Estimates for ideal, clean interfaces

ML-estimated r²SCAN+rVV10 run on rhombohedral NiCl2 (0001) covered by inverse perovskite Ti3AlN (111) (remark: this method failed a lab check: work of separation) finished: work of separation = 0.34 J/m²
ML-estimated r²SCAN+rVV10 run on rhombohedral RbLuS2 (0001) covered by cubic Ca (111) (remark: this method failed a lab check: work of separation) finished: work of separation = 0.17 J/m²
ML-estimated r²SCAN+rVV10 run on face-centered cubic Pt (100) covered by CsCl-type TiRe (100) finished: work of separation = 6.2 J/m²
ML-estimated r²SCAN+rVV10 run on cubic Cs2SnCl6 (110) covered by cubic Rb2PtCl6 (110) finished: work of separation = 0.35 J/m²